{"formula": "Pb0.5Sr0.5HfO3–BaSnO3 heterointerface, pseudomorphic on La0.5Y0.5ScO3(001)", "xc": "an ML model of a dielectric-dependent hybrid with spin–orbit coupling", "remark": "this method failed a lab check", "hole barrier from the first layer into the second [eV]": 1.49}
{"formula": "BaSi2P2", "sg": "P42mc", "xc": "ML-G0W0 with spin-orbit coupling", "estimated band gap [eV]": 1.46}
{"formula": "non-crystalline Ga23.6Al16.4O60", "xc": "ML-r²SCAN with HSE06's shift", "remark": "a learned potential made the glass; this method failed a lab check", "estimated Tauc gap [eV]": 3.88}
{"formula": "As4 Mg1 Si2 Zn1", "sg": "#82", "case": "(101) surface", "xc": "ML-r²SCAN+rVV10", "surface energy [J/m2]": 0.92}
{"formula": "Cu1 I3 Na1 O9", "sg": "#2", "case": "neutral O-site vacancy (V_O), at the O-rich extreme", "xc": "ML-r2SCAN meta-GGA", "formation energy [eV]": 1.37}
{"formula": "Al2 K1 P3 Zn1", "sg": "#40", "xc": "ML-r2SCAN meta-GGA", "electronic permittivity by r2SCAN": 7.14}
{"formula": "Fe6 Se7", "sg": "#11", "case": "(102) surface", "xc": "ML-r²SCAN+rVV10", "surface energy [J/m2]": 0.35}
{"formula": "CsY4Nb6Si6", "sg": "P-3m1", "case": "(10-10) surface", "xc": "ML-DFT (PBEsol)", "work function [eV]": 3.10}